| compound | symmetry | method | wavelength at the reflectance minimum [nm] |
|---|---|---|---|
| SrAg3In3 | Cmmm | ML-r2SCAN | 516 |